Machine-learning estimates for real and hypothetical materials.

crystal  symmetry  case  method  swap energy ΔE_swap for two nearby atoms [eV]
hexagonal SmLu3  No. 194  Sm–Lu antisite pair, charge: 0  ML-r²SCAN  0.17